Learned estimates of DFT results for materials that may not exist.

ruthenium in aluminum at 700 K
functional: ML-r²SCAN
grain boundary segregation free energy: -0.5 eV

bismuth in tungsten at 550 K
functional: ML-r²SCAN
grain boundary segregation free energy: -2.3 eV